Estimates for ideal, clean interfaces

compound  method  remark  work of separation W_sep [J/m2]
Nb₅B₆(010) (Cmmm)/SnS(100) (Pnma) interface  surrogate r2SCAN+rVV10  this method failed a lab check: work of separation  2.6
Pm-3n Mo3Ga(110) on P63/mcm Sc5Ge3(10-10)  surrogate r2SCAN+rVV10  -  4
HfO₂(010) (Pbca)/La₂TiO₅(100) (Pnma) interface  surrogate r2SCAN+rVV10  -  2.3
NbRh₃(111) (Pm3̄m)/Co₂MnSn(111) (Fm3̄m) interface  surrogate r2SCAN+rVV10  -  4.5
Co(110) (Fm3̄m)/Li₂CN₂(101) (I4/mmm) interface  surrogate r2SCAN+rVV10  this method failed a lab check: work of separation  0.8
Cu₂CdSiTe₄(103) (I4̄2m)/Cu₂ZnSiS₄(010) (Pmn2₁) interface  surrogate r2SCAN+rVV10  -  0.3
Cu₂GeTe₃(010) (Imm2)/MoP(0001) (P6̄m2) interface  surrogate r2SCAN+rVV10  -  2.7
BAs(110) (F4̄3m)/AlInAs₂(112) (P4̄m2) [zincblende (110)] interface  surrogate r2SCAN+rVV10  -  1.3